Machine-learning estimates, not calculations

{"formula": "GaAs", "case": "Coᵢ-Fe(Ga) pair", "xc": "ML-estimated DFT-HSE06", "remark": "shallow levels aren't counted", "transition level above valence band (+1/0) [eV]": 0.13}
{"formula": "α-quartz GeO₂", "case": "Niᵢ-Be(Ge) pair", "xc": "ML-estimated DFT-HSE06", "remark": "shallow levels aren't counted", "transition level above valence band (+1/0) [eV]": 1.56}
{"formula": "tetragonal SrTiO₃", "sg": "I4/mcm, no. 140", "case": "Niᵢ-V(O) pair", "xc": "ML-predicted DFT-HSE06", "remark": "shallow levels aren't counted", "transition level above valence band (+4/+3) [eV]": 1.86}
{"formula": "monoclinic ZrO₂", "case": "Re(Zr)-N(O) pair", "xc": "ML-DFT-HSE06", "remark": "shallow levels aren't counted", "transition level above valence band (-2/-3) [eV]": 5.16}
{"formula": "ceria (CeO2)", "case": "complex formed by substitutional tin on the cerium site and substitutional iron on the cerium site", "xc": "ML-predicted DFT-HSE06", "remark": "shallow levels aren't counted", "transition level above valence band (+1/0) [eV]": 1.07}
{"formula": "ordered Hf₀.₅Zr₀.₅O₂", "sg": "Pc, no. 7", "case": "Cᵢ-Ca(Hf) pair, an ordered alloy", "xc": "surrogate DFT-HSE06", "remark": "shallow levels aren't counted", "transition level above valence band (-1/-2) [eV]": 3.46}
{"formula": "low quartz (SiO₂)", "case": "Zn(Si)-S(O) pair", "xc": "ML-estimated DFT-HSE06", "remark": "shallow levels aren't counted", "transition level above valence band (+1/0) [eV]": 2.26}
{"formula": "CuAu-I ordered In₀.₅Ga₀.₅As", "case": "Sr(Ga)-Li(Ga) pair, an ordered alloy", "xc": "ML-estimated DFT-HSE06", "remark": "shallow levels aren't counted", "transition level above valence band (-1/-2) [eV]": 0.38}
{"formula": "hafnon (HfSiO₄)", "case": "Ta(Hf)-Ni(Si) pair", "xc": "ML-estimated DFT-HSE06", "remark": "shallow levels aren't counted", "transition level above valence band (+1/0) [eV]": 1.59}
{"formula": "BN", "sg": "F4̄3m, no. 216", "case": "Mg(B)-Hf(B) pair", "xc": "ML-predicted DFT-HSE06", "remark": "shallow levels aren't counted", "transition level above valence band (-1/-2) [eV]": 5.68}
{"formula": "2H-WS₂", "sg": "P6₃/mmc, no. 194", "case": "Mg(W)-Ag(W) pair", "xc": "ML-DFT-HSE06", "remark": "shallow levels aren't counted", "transition level above valence band (0/-1) [eV]": 0.31}
{"formula": "monoclinic HfO2", "sg": "P21/c", "case": "Mn on Hf's site next to Te on O's site", "xc": "estimated DFT-HSE06", "remark": "shallow levels aren't counted", "transition level above valence band (+7/+5) [eV]": 0.55}